| compound | method | remark | hole barrier from the first layer into the second [eV] |
|---|---|---|---|
| AlSb/Cd$_{0.4375}$Mg$_{0.5625}$Se heterojunction, pseudomorphic on InAs(001) | ML-HSE06+SOC | this method failed a lab check | 1.67 |
| Cd$_{0.75}$Mg$_{0.25}$Te/Zn$_{0.1875}$Cd$_{0.8125}$Se$_{0.25}$Te$_{0.75}$ heterojunction, pseudomorphic on GaSb(001) | ML-HSE06+SOC | this method failed a lab check | 0.02 |
| ZnTe/MgS on Al0.0625Ga0.9375Sb(001) | ML-HSE06+SOC | this method failed a lab check | 2.06 |
| AlAs$_{0.6875}$P$_{0.3125}$/AlP$_{0.625}$Sb$_{0.375}$ heterojunction, pseudomorphic on In$_{0.5625}$Ga$_{0.4375}$P(001) | ML-HSE06+SOC | this method failed a lab check | -0.58 |